Estimated by a model fitted to DFT

At the ML-predicted r²SCAN+rVV10 level, tungsten disilicide (110) [I4/mmm] covered by silicon ditelluride (0001) [P-3m1] shows a work of separation of 1.52 J m-2.
At the ML-predicted r²SCAN+rVV10 level, P41212 TeO2(101) on Fddd RuGa2(010) shows a work of separation of 1.49 J m-2.
According to ML-predicted r²SCAN+rVV10, Cmcm YSi(111) on F-43m ZnSe(110) (remark: this method failed a lab check: work of separation) has a work of separation of 0.9 J m-2.
According to ML-predicted r²SCAN+rVV10, CaMg₂As₂(10-11) [P-3m1] covered by Ti₄O₅(101) [I4/m] (remark: this method failed a lab check: work of separation) has a work of separation of 1.39 J m-2.
At the ML-predicted r²SCAN+rVV10 level, barium disilicate (100) [Pnma] covered by germanium selenide (100) [Pnma] shows a work of separation of 0.38 J m-2.
At the ML-predicted r²SCAN+rVV10 level, F-43m NiMnSb(100) on P63/mmc Zn(0001) shows a work of separation of 2.26 J m-2.
According to ML-predicted r²SCAN+rVV10, R-3m LiCoO2(0001) on Fm-3m RbF(100) has a work of separation of 0.82 J m-2.
According to ML-predicted r²SCAN+rVV10, Pm-3m CoGa(110) on P4132 Mo3Al2C(110) has a work of separation of 3.49 J m-2.
At the ML-predicted r²SCAN+rVV10 level, ytterbium(100) [Fm-3m] covered by magnesium(0001) [P6₃/mmc] shows a work of separation of 1.42 J m-2.
At the ML-predicted r²SCAN+rVV10 level, Ti₂AlN(0001) [P6₃/mmc] covered by diplatinum silicide (100) [I4/mmm] shows a work of separation of 4.82 J m-2.
According to ML-predicted r²SCAN+rVV10, YIr₂(111) [Fd-3m] covered by LuMg(111) [Pm-3m] has a work of separation of 4.59 J m-2.
According to ML-predicted r²SCAN+rVV10, SrAs(10-10) [P-62m] covered by thulium(10-11) [P6₃/mmc] (remark: this method failed a lab check: work of separation) has a work of separation of 1.85 J m-2.
At the ML-predicted r²SCAN+rVV10 level, aluminum(110) [Fm-3m] covered by ditantalum boride (211) [I4/mcm] shows a work of separation of 3.49 J m-2.
According to ML-predicted r²SCAN+rVV10, strontium indate (001) [Pnma] covered by tantalum digermanide (10-10) [P6₂22] (remark: this method failed a lab check: work of separation) has a work of separation of 1.99 J m-2.
At the ML-predicted r²SCAN+rVV10 level, lanthanum oxysulfide (0001) [P-3m1] covered by titanium silicon carbide (0001) [P6₃/mmc] (remark: this method failed a lab check: work of separation) shows a work of separation of 2.08 J m-2.
At the ML-predicted r²SCAN+rVV10 level, P212121 BaSiO3(001) on F-43m BAs(110) shows a work of separation of 0.48 J m-2.
At the ML-predicted r²SCAN+rVV10 level, trinickel diselenide (10-11) [R32] covered by cobalt aluminide (110) [Pm-3m] shows a work of separation of 1.97 J m-2.
At the ML-predicted r²SCAN+rVV10 level, palladium monosilicide (011) [Pnma] covered by Ti₃B₄(001) [Immm] shows a work of separation of 3.29 J m-2.
According to ML-predicted r²SCAN+rVV10, Pbam Ru5Si3(100) on I4/mcm Co2B(211) has a work of separation of 4.82 J m-2.
According to ML-predicted r²SCAN+rVV10, cobalt(0001) [P6₃/mmc] covered by PtCoO₂(0001) [R-3m] has a work of separation of 5.58 J m-2.
At the ML-predicted r²SCAN+rVV10 level, TbZn(110) [Pm-3m] covered by Cu₁₅Si₄(110) [I-43d] shows a work of separation of 2.75 J m-2.
According to ML-predicted r²SCAN+rVV10, Fm-3m Al(100) on Cmcm BaPd(111) has a work of separation of 1.98 J m-2.
According to ML-predicted r²SCAN+rVV10, Cu(111) on HfSi2(111) (C49 structure) (remark: this method has passed no lab check, and failed one on pairs that react) has a work of separation of 3.01 J m-2.
At the ML-predicted r²SCAN+rVV10 level, niobium arsenide (001) [I4₁md] covered by iridium oxide (101) [P4₂/mnm] shows a work of separation of 4.9 J m-2.
According to ML-predicted r²SCAN+rVV10, cadmium telluride (100) [F-43m] covered by MgSe₂(100) [Pa-3] has a work of separation of 0.56 J m-2.
According to ML-predicted r²SCAN+rVV10, YRh₂(111) [Fd-3m] covered by platinum(111) [Fm-3m] has a work of separation of 4.61 J m-2.
According to ML-predicted r²SCAN+rVV10, LaPb₃(110) [Pm-3m] covered by titanium monoxide (20-1) [C2/m] has a work of separation of 1.34 J m-2.
According to ML-predicted r²SCAN+rVV10, tetrapalladium sulfide (001) [P-42₁c] covered by indium(110) [I4/mmm] has a work of separation of 3.23 J m-2.
At the ML-predicted r²SCAN+rVV10 level, I-42d MgSiAs2(001) on F-43m GaSb(100) shows a work of separation of 2.36 J m-2.
At the ML-predicted r²SCAN+rVV10 level, Pm-3n Mo3Ge(100) on P63/m Nb3Se4(10-10) shows a work of separation of 2.34 J m-2.
According to ML-predicted r²SCAN+rVV10, I4/mmm Pa(101) on P-4m2 AlInP2(100) [zincblende (110)] (remark: this method failed a lab check: work of separation) has a work of separation of 2.39 J m-2.
According to ML-predicted r²SCAN+rVV10, strontium hafnate (010) [Pnma] covered by barium magnesium tungstate (100) [Fm-3m] has a work of separation of 2.87 J m-2.